All values below are estimates from a machine-learned model of what the named method would give, not calculations or measurements. Some random noise has been added.

Question: For a layer of NiAl(110) on a substrate of CrB-type VB(101) with an amount of F equivalent to 1/4 ML sandwiched between them (remark: this method has passed no lab check, and failed one on pairs that react), what is the relaxed work of separation (impurity left on the energetically preferred surface) in ML-predicted r2SCAN+rVV10? Answer: 2.3 J/m2.
For Pt(001) bonded to lithium niobate-type LiNbO3(11-20) with 0.18 ML of N in between (remark: not checked against measurements), ML-predicted r2SCAN gives the interfacial work of separation as 0.29 J/m².
At the ML-predicted r2SCAN+rVV10 level, the work of separation (relaxed separated slabs minus the joined interface, per unit area, with the impurity on its preferred side) for Sr(001) bonded to YSi(010) (CrB structure) with 2.4e14 atoms/cm² of F in between (remark: this method has passed no lab check, and failed one on pairs that react) is 1.2 J/m2.
This section concerns Ta(110) in contact with baddeleyite-type HfO2(-111) across an interface containing B at an areal density of 8.0 nm^-2 (remark: this method failed a lab check: a work of adhesion's change between two substrates), whose work of separation (relaxed separated slabs minus the joined interface, per unit area, with the impurity on its preferred side) in ML-predicted r2SCAN+rVV10 is 1.6 J/m².
According to ML-predicted r2SCAN, the work of separation for the Ce(001)/Zr-ended aluminium diboride-type ZrB2(0001) stack with 4.8e14 S atoms per square centimetre between the layers (remark: not checked against measurements) equals 2.4 J/m2.
For an overlayer of Fe(110) on ZnF2(110) (rutile structure) with 12.1 H atoms per square nanometre at the buried interface (remark: this method failed a lab check: a work of adhesion's change between two substrates), ML-predicted r2SCAN+rVV10 gives the relaxed film-substrate work of separation as about 0.7 J/m2.
[ML-predicted r2SCAN+rVV10] The work of separation after relaxation for W(110) on rock salt-type ZrC(001) with 1.4e15 atoms/cm² of C trapped beneath the film (remark: this method has passed no lab check, and failed one on pairs that react) is 3.2 J/m².
The separation energy per unit area (after relaxation, impurity kept on the side that minimizes the energy) for an interface holding 12.8 O atoms per square nanometre between Pd(001) and MoO2(100) (tugarinovite structure) (remark: not checked against measurements), according to ML-predicted r2SCAN, is 2.1 J/m2.
